Surrogate-model predictions

SnO2 [P42/mnm], Ta atom at an interstitial site with charge +1, rutile
functional: estimated r2SCAN
energy barrier for diffusion (excluding formation): 1.5 eV

SiO2, Cu interstitial in charge state +2, α-quartz
functional: ML-predicted r2SCAN
kinetic barrier to long-range diffusion: 0.14 eV

Ga2O3 [C2/m], Ge migration by the interstitial mechanism, β-phase, charge 0
functional: estimated HSE06
rate-limiting migration barrier: 0.47 eV

Y3Al5O12, +2 state of the Pd interstitial, garnet
functional: ML-r2SCAN
energy barrier for diffusion (excluding formation): 0.99 eV

polar orthorhombic HfO2, Ru on interstitial sites in charge state +2
functional: ML-predicted HSE06
energy barrier for diffusion (excluding formation): 3.4 eV

Cu2O [Pn-3m], W migration by the interstitial mechanism, cuprite, charge +2
functional: estimated HSE06
kinetic barrier to long-range diffusion: 1.06 eV

GeO2 [P3121], Mn interstitial [+1], α-quartz
functional: ML-r2SCAN
rate-limiting migration barrier: 0.36 eV

BeO [P63mc], interstitially diffusing Se with charge 0, wurtzite
functional: estimated HSE06
migration energy: 1.53 eV

C [Fd-3m], Cd_C–V_C complex in charge state -1, diamond-cubic
functional: ML-predicted r2SCAN
activation energy for migration: 9.48 eV

zinc-blende GaSb, Sc substituting Ga and migrating via a Ga vacancy carrying total charge +3
functional: surrogate HSE06
migration barrier: 1.72 eV

ZnO [P63mc], substitutional B on the Zn sublattice diffusing with a Zn vacancy, q = -1, wurtzite
functional: ML-r2SCAN
diffusion barrier: 2.02 eV

InP, P-site C with an adjacent P vacancy in charge state 0, zinc-blende
functional: estimated r2SCAN
migration barrier: 2.3 eV

SiGe [F-43m], S in interstitial configuration [+2], ordered zinc-blende
functional: ML-predicted r2SCAN
long-range migration barrier: 1.41 eV

AlAs, interstitial Ba atom in charge state +2, zinc-blende
functional: surrogate r2SCAN
activation energy for migration: 1.47 eV

rutile TiO2, diffusing Re interstitials with charge +5
functional: surrogate r2SCAN
migration barrier: 1.73 eV

Ag [Fm-3m], Zr_Ag-V_Ag pair, fcc
functional: surrogate r2SCAN
long-range migration barrier: 0.7 eV

3C-SiC, Mo_C with a neighbouring V_C in the +2 charge state
functional: estimated HSE06
long-range migration barrier: 5.75 eV

ZnTe, 0 state of the O_Te-V_Te pair, zinc-blende
functional: ML-estimated r2SCAN
migration barrier: 2.03 eV

La2O3 [P-3m1], Sc(i) [+1], hexagonal
functional: ML-r2SCAN
rate-limiting migration barrier: 1.33 eV

Nb, Zn on the Nb site paired with a Nb vacancy, bcc
functional: ML-predicted r2SCAN
hopping barrier for long-range diffusion: 1.02 eV

bulk 2H-WSe2, 0 state of Mo atom at an interstitial site
functional: ML-predicted r2SCAN
rate-limiting migration barrier: 1.57 eV

BAs [F-43m], Ge hopping via vacancies, zinc-blende, on B's site, paired with a vacancy of B, charge +2
functional: ML-r2SCAN
migration barrier: 4.19 eV

Cu [Fm-3m], I migration by the vacancy mechanism, fcc, on Cu's site, paired with a vacancy of Cu
functional: ML-predicted r2SCAN
diffusion barrier: 0.85 eV

θ-Al2O3, Sb_int with charge 0
functional: ML-r2SCAN
hopping barrier for long-range diffusion: 0.28 eV

rock-salt ZrN, substitutional Re on the Zr sublattice diffusing with a Zr vacancy
functional: ML-r2SCAN
migration barrier: 4.02 eV

SrTiO3 [I4/mcm], N(i) [+1], tetragonal
functional: ML-estimated r2SCAN
long-range migration barrier: 0.91 eV

InGaZnO4 [P2/m], B interstitial, q = +1, ordered crystalline
functional: estimated HSE06
diffusion barrier: 1.31 eV

silicon, vacancy-assisted Bi on Si sites (with V_Si) in the 0 charge state
functional: ML-estimated HSE06
energy barrier for diffusion (excluding formation): 2 eV

monoclinic ZrO2, O-site Cl with an adjacent O vacancy with charge -1
functional: estimated r2SCAN
long-range migration barrier: 3.03 eV

CoSi2 [Fm-3m], As_Si bound to a nearest-neighbour Si vacancy, fluorite-type
functional: surrogate r2SCAN
hopping barrier for long-range diffusion: 1.95 eV

CaF2 [Fm-3m], Ga on interstitial sites in charge state +3, fluorite-type
functional: ML-estimated r2SCAN
migration barrier: 1.93 eV

LaAlO3 [R-3c], tin migration by the interstitial mechanism, rhombohedral, charge +4
functional: ML-predicted r2SCAN
migration barrier: 2.21 eV